Estimated by a model fitted to DFT

Calculations on Fddd TiGe2(111) on Cmcm SnSe(111) with ML-predicted r2SCAN+rVV10 (remark: this method failed a lab check: work of separation) yield a work of separation W<sub>sep</sub> of 0.76 J/m^2.